## a-TiO2-SiO2 (molar ratio 50:50)
an ML model of a learned potential results
density ρ: 2.9 g/cm^3

## a-Mg0.65Ge0.35O1.12N0.15
an ML model of a learned potential results
density ρ: 3.4 g/cm^3

## a-Se59Si32S9
an ML model of a learned potential results
density ρ: 2.9 g/cm^3

## a-SiO2-MgO-Al2O3-Y2O3 (molar ratio 46.1:41.6:11.2:1.1)
an ML model of a learned potential results
density ρ: 2.7 g/cm^3

## amorphous S60Mg22Y18 oxide
an ML model of a learned potential results
density ρ: 3.3 g/cm^3

## amorphous Si75W22Ti3 oxide
an ML model of a learned potential results
density ρ: 2.9 g/cm^3

## amorphous Si81Mg19 oxynitride with 14% N
an ML model of a learned potential results
density ρ: 2.5 g/cm^3

## a-Se72Si10Te10Sb8
an ML model of a learned potential results
density ρ: 4.3 g/cm^3

## amorphous Ge31S52Se17
an ML model of a learned potential results
density ρ: 2.8 g/cm^3

## a-SiO2-Ta2O5-Al2O3 (molar ratio 78.8:10.9:10.3)
an ML model of a learned potential results
density ρ: 3.1 g/cm^3

## amorphous Ge18Tl25Si13S44
an ML model of a learned potential results
density ρ: 3.9 g/cm^3

## a-Sb43Se39Te18
an ML model of a learned potential results
density ρ: 5.5 g/cm^3